Surrogate-model predictions

ML-predicted r2SCAN+rVV10 run on A15 Nb3Te(110)/cubic TiIr3(110) finished: work of interfacial separation = 6.18 J/m2
ML-predicted r2SCAN+rVV10 run on L12 ThRh3(110)/pyrite-type PdAs2(100) finished: work of interfacial separation = 3.32 J/m2
ML-predicted r2SCAN+rVV10 run on tetragonal WSi2(110)/hexagonal ZrNi3(0001) finished: work of interfacial separation = 4.45 J/m2
ML-predicted r2SCAN+rVV10 run on hexagonal Cd(10-10)/L10 NbIr(101) finished: work of interfacial separation = 2.51 J/m2
ML-predicted r2SCAN+rVV10 run on Cmcm CaSO4(001) on P63/mmc LiO(0001) finished: work of interfacial separation = 0.47 J/m2
ML-predicted r2SCAN+rVV10 run on rock-salt LaBi(100)/cubic PbTe(100) (remark: this method failed a lab check: work of separation) finished: work of interfacial separation = 1.06 J/m2
ML-predicted r2SCAN+rVV10 run on marcasite-type NiSb2(010)/rhombohedral RbNdSe2(10-14) (remark: this method failed a lab check: work of separation) finished: work of interfacial separation = 0.43 J/m2
ML-predicted r2SCAN+rVV10 run on orthorhombic RuGa2(010)/wurtzite-derived Zn2PN3(100) finished: work of interfacial separation = 1.65 J/m2